# A fitted model's guesses for known or invented materials

CaSn0.25Hf0.75O3–CaSnO3 heterointerface on NdScO3(001) by an ML model of a dielectric-dependent hybrid + SOC (remark: this method failed a lab check) -> conduction band offset of the second layer with respect to the first layer -2.18 eV
Sr4Y2Al9Si (P21) by ML-r2SCAN meta-GGA -> plasma frequency 2.09 eV
CuZrMoB metallic glass (atomic ratio Cu:Zr:Mo:B = 32:22:7:39) by ML-r2SCAN meta-GGA (remark: a learned potential made the glass) -> density (d) 7.06 g cm⁻³
Mg0.3125Cd0.125Zn0.5625O–Ga0.125Al0.875N heterointerface on ZnO(0001) by ML-HSE06 + SOC (remark: this method failed a lab check) -> conduction band offset of the second layer with respect to the first layer 1.33 eV
SrGaGeIr (P3) by ML-r2SCAN meta-GGA -> incompressibility 74 GPa
Y6Zn3Pt2Rh (Fm-3m) by ML-r2SCAN+rVV10 -> formation energy -0.78 eV/atom
Nb2Co2Pd (P4/mbm) by ML-r2SCAN meta-GGA -> formation energy -0.16 eV/atom
TiGaSeOF9 (P213) by ML-r2SCAN meta-GGA -> predicted band gap 4.73 eV
crystalline Ga3YN4 gate on a-Al2O3 by ML-r2SCAN meta-GGA (remark: a learned potential made the glass) -> unrelaxed work of adhesion 2.01 J/m²
Ga4Si3O12 (Pnma) by ML-r2SCAN meta-GGA -> rigidity modulus 67 GPa
Au(001) deposited on spinel-structured ZnAl2O4(001) by ML-r2SCAN+rVV10 (remark: this method failed a lab check) -> interface separation energy 0.80 J/m²
Ti2GaC(0001) (P63/mmc) on WSi2(001) (I4/mmm) by ML-r2SCAN+rVV10 (remark: this method failed a lab check) -> work of separation per unit area 4.83 J/m²
CaCu3Fe2Ta2O12 (Pn-3), at a temperature of 300 K by ML-r2SCAN meta-GGA -> lattice thermal conductivity without isotope scattering 6.2 W/(m K)
stack of two GaNH3F3 monolayers by ML-r2SCAN+rVV10 (remark: this method failed a lab check) -> separation energy per unit area 0.538 J/m²
KAuO2(011) (Pmmm) grown on InSe(0001) (P63/mmc), coincidence cell 2 by ML-r2SCAN+rVV10 with HSE06 band edges -> valence band offset of the film with respect to the substrate -0.38 eV
Ti2Ni-type Hf2Rh by ML-r2SCAN meta-GGA -> rigidity modulus 50 GPa
SrB2O4 (P21/c), (100) surface, from the bulk band edges by ML-r2SCAN meta-GGA -> IP 5.90 eV
largely disordered ScTc gate on a-HfO2 by ML-r2SCAN meta-GGA (remark: a learned potential made the glass; this method failed a lab check) -> gate electrode EWF 3.53 eV
P63/mmc Re(0001) on Fm-3m PbS(111) by ML-r2SCAN+rVV10 with HSE06 band edges (remark: this method failed a lab check) -> n-type Schottky barrier -0.32 eV
LaNbO3 (P21) by ML-HSE06, on the structure from r2SCAN -> high-frequency dielectric constant (HSE06) 6.83
CaB2O4 (Ama2) by ML-r2SCAN meta-GGA (remark: without LO-TO splitting) -> highest optical phonon frequency at Γ 1203 cm^-1
Hf3Te2(001) (I4/mmm) on YScO3(100) (Pnma) by ML-r2SCAN+rVV10 (remark: this method failed a lab check) -> work of separation per unit area 0.41 J/m²
RbCl(100) (Fm-3m) on LuNbO4(22-1) (C2/c) by ML-r2SCAN+rVV10 (remark: this method failed a lab check) -> work of separation per unit area 0.54 J/m²
Y8PtSe4S3(01-12) slab (R-3m) by ML-r2SCAN meta-GGA -> surface formation energy 0.75 J/m²
La(111) on ThO2(111) (fluorite structure) by ML-r2SCAN+rVV10 (remark: this method failed a lab check) -> interface separation energy 1.14 J/m²
amorphous Ge73Ti27 oxide by ML-r2SCAN+rVV10 (remark: a learned potential made the glass) -> formation energy per atom -2.13 eV/atom
Nd2O2Se(01-11) (P-3m1) grown on Gd2O3(110) (Ia-3) by ML-r2SCAN+rVV10 with HSE06 band edges (remark: 4f levels left out) -> valence band offset of the film with respect to the substrate 1.89 eV
a-GeSeS (atomic ratio Ge:Se:S = 49:13:38) by ML-r2SCAN+D3 (remark: a learned potential made the glass) -> formation energy per atom -0.16 eV/atom
Ca24CuAg7S4 (P-3) by ML-r2SCAN meta-GGA -> formation energy -0.60 eV/atom
CuAlTe2(001) (I-42d) grown on AlInN2(010) (Pmc21) [wurtzite (10-10)], coincidence cell 2 by ML-r2SCAN+rVV10 with HSE06 band edges -> valence band offset of the film with respect to the substrate 1.38 eV
LaRe4Br16O3 (P-1) by ML-r2SCAN+rVV10 -> formation energy -0.89 eV/atom
Pbcn Mo2C(010) on P-4m2 Si3Ge(112) [diamond structure (110)] by ML-r2SCAN+rVV10 with HSE06 band edges (remark: this method failed a lab check) -> n-type Schottky barrier 0.51 eV